ML-DFT (r2SCAN) predicts that VScCd2O6 (P21/c) has a Debye temperature θD from the average phonon frequency of 615 K.

ML-DFT (r2SCAN) gives V2PbBaO7 (Pnma) a Debye temperature θD from the average phonon frequency of 673 K.

ML-r2SCAN+U gives IrCo3O8 (P63mc) a Debye temperature θD from the average phonon frequency of 844 K.

ML-DFT (r2SCAN) predicts that SbRbW2O8 (C2/m) has a Debye temperature θD from the average phonon frequency of 658 K.

ML-DFT (r2SCAN) gives ordered Mg0.5Cd0.5S (Cm) a Debye temperature θD from the average phonon frequency of 403 K.

ML-DFT (r2SCAN) gives Mg2GeS4 (Pnma) a Debye temperature θD from the average phonon frequency of 452 K.

ML-DFT (r2SCAN) predicts that Mg2CdS3 (Fdd2) has a Debye temperature θD from the average phonon frequency of 430 K.

ML-DFT (r2SCAN) predicts that Co5Lu3O12 (Ia-3d) has a Debye temperature θD from the average phonon frequency of 724 K.

ML-DFT (r2SCAN) predicts that SrNb2O11P2 (R-3c) has a Debye temperature θD from the average phonon frequency of 858 K.

ML-DFT (r2SCAN) predicts that Ag3As2PS3O18 (P312) has a Debye temperature θD from the average phonon frequency of 916 K.

ML-DFT (r2SCAN) predicts that Sr6U5CuSb5 (P3121) has a Debye temperature θD from the average phonon frequency of 183 K.

ML-r2SCAN+rVV10 gives ordered Na2.5Li0.5OI (Pbam) a Debye temperature θD from the average phonon frequency of 388 K.